Compound, Symmetry, Case, Functional, Remark, Result
Mg3Al14O24, "Cm, no. 8", "H_i, in the growth that favours it most", ML-r2SCAN with HSE06 band edges, further charges may be stable, formation energy with the Fermi level at midgap 0.93 eV
Cu6ZrWS8, "F-43m, no. 216", -, ML-HSE06 hybrid DFT, -, estimated electronic band gap 2.39 eV